Machine-learning estimates, not calculations

I4/mmm WSi2(101) on Pnma Sr2Ge(010) by ML-r2SCAN+rVV10 (remark: this method failed a lab check: work of separation) => interfacial work of separation 2.02 J m-2